* CaCu$_2$O$_4$ (I4$_1$/a), single Cu ↔ Ca site swap, charge: 0: ML-DFT (r2SCAN) defect formation energy E$_{form}$ of a closely spaced antisite pair 4.16 eV